Estimated by a model fitted to DFT

CaCu5-type YCo5(0001)/hexagonal Zr5Al3C(0001)
functional: ML-estimated r²SCAN+rVV10
work of separation W_sep: 4.35 J m⁻²

cubic InP(110)/rhombohedral LaCuO2(01-12)
functional: ML-estimated r²SCAN+rVV10
work of separation W_sep: 0.61 J m⁻²